Estimates for ideal, clean interfaces

1. Pm-3m ZrRh3(100) on Pm-3m RbCaF3(100): ML-r²SCAN+rVV10 (remark: this method failed a lab check: work of separation) work of separation per unit area 0.92 J m⁻²